formula & symmetry & theory & volume per atom [Å3/atom] \\
\hline
Ca4Ni25 & P6/mmm & ML-r²SCAN & 13 \\